Crystal, Space group, System, Method, Remark, Result
Zn2GeS4, C2, -, ML-r2SCAN+rVV10, -, formation enthalpy -0.7 eV/atom
K2TiO3, Cmcm, Al on Ti's site, ML-HSE06, further charges may be stable, E(-/0) - E_VBM 1.4 eV
Th2ZrO6, C2/c, "Sr on Zr's site, in the growth that favours it most", ML-r2SCAN with HSE06 band edges, further charges may be stable, formation energy with the Fermi level at midgap 0.2 eV
Ta3VSb12O32, P1, -, ML-HSE06, -, estimated band gap 2.7 eV
amorphous As65Al35 oxynitride with 20% N, -, -, ML-r2SCAN, a learned potential made the glass, E_form -2.0 eV/atom
ordered Cd0.8Hg0.2S(100), I-4, from the bulk band edges, ML-HSE06, -, valence band maximum below the vacuum level 6.5 eV
Ba3La3Cu6O14(010), Fmm2, -, ML-r2SCAN, -, work function Φ 4.5 eV
CsKLi2CeSe4, P2_12_12, -, ML-r2SCAN+rVV10, without LO-TO splitting, highest phonon wavenumber at q = 0 (without LO–TO splitting) 365 1/cm
MgBi2B7SO13, I-4c2, -, ML-r2SCAN and HSE06, -, static dielectric constant κ 13
79.3SiO2·14.9Al2O3·5.7TeO2 glass, -, -, ML-r2SCAN, a learned potential made the glass, static relative permittivity 4.7
Ca2Ti3O8, C2/m, Al substitutional on Ti, ML-HSE06, further charges may be stable, E(-/0) - E_VBM 0.9 eV
Hf0.75Lu0.25O0.75N0.75 glass, -, -, ML-r2SCAN, a learned potential made the glass, static relative permittivity 23